Estimated by a model fitted to DFT

4H-SiC in P63mc, Al substituting for Si directly beside a single La atom replacing C by ML-HSE06 (remark: shallow levels aren't counted) => E(0/-1) − E_VBM 2.13 eV
monoclinic ZrO2, Ge substituting for Zr as a nearest neighbour of one Be atom in place of a host Zr atom by ML-predicted HSE06 => defect-pair binding energy for Be_Zr(0) + Ge_Zr(0) → Be_Zr–Ge_Zr(0) 0.79 eV
germanium, W_Ge substitution paired with a Co interstitial by ML-predicted HSE06 (remark: shallow levels aren't counted) => ε(+2/+1) referenced to the valence band edge 0.09 eV
InGaZnO4 in P2/m, Ge in place of one In atom paired with a Sn_In substitution, an ordered alloy by estimated HSE06 => Fermi-level-dependent binding energy at the valence band's top -0.39 eV